Estimated by a model fitted to DFT

According to ML-predicted HSE, the F_i-K_i complex in monoclinic HfO2 (space group P2_1/c) has a complex binding energy for Fermi level at the host's own trapped hole's level (positive if bound) of 0.01 eV. At the ML-estimated r²SCAN level, interstitial iodine (I_i) diffusion in 4H-SiC (1+ charge state) shows a migration barrier of 1.84 eV.